A fitted model's guesses for real and hypothetical materials (not simulated directly).

With ML-HSE06, we obtain for PbCo2Mn2N8 (Imm2, No. 44) a predicted band gap of 0.0 eV. Calculations on a-In0.57Sn0.43O1.715 with ML-r2SCAN+rVV10 (remark: a learned potential made the glass) yield a formation energy of -1.8 eV/atom.